ML-r²SCAN+U predicts that HfZrCr4O8 (P-1) has a hole mass of 7.0 m_e.

ML-r²SCAN+rVV10 gives HfBCaOx glass (Hf:B:Ca = 63:30:7) (remark: a learned potential made the glass) a density (d) of 7.24 g/cm^3.

an ML model of a dielectric-dependent hybrid with spin–orbit coupling gives the β-Ga1.75In0.25O3/β-Ga1.25Al0.75O3 heterojunction on a (−201) β-Ga2O3 substrate (remark: this method failed a lab check) an electron barrier from the first layer into the second layer of 0.62 eV.

ML-r²SCAN+rVV10 predicts that the In(101)/W2C(101) interface (remark: this method failed a lab check) has a reversible work per unit area to separate the interface into two free surfaces of 2.46 J/m².

ML-r²SCAN+rVV10 with HSE06 band edges gives the Pt3Sn(111)/CaO(001) interface an n-type barrier height of 3.01 eV.

ML-r2SCAN meta-GGA predicts that GeSe (P-3m1) has a hole mass of 0.36 m_e.

ML-r2SCAN meta-GGA predicts that Sm2Rh12As7 (P-3) (remark: 4f levels left out) has a predicted band gap of 0.00 eV.

ML-r2SCAN meta-GGA predicts that tetragonal Sr2YO3F (P4/nmm) has a hole mass of 1.71 m_e.